Estimated by a model fitted to DFT

Compound, Method, Work of interfacial separation [J/m2]
Pm-3m LaMg (100) on an I4_1/amd YSi2 (001) substrate, ML-estimated r²SCAN+rVV10, 2.68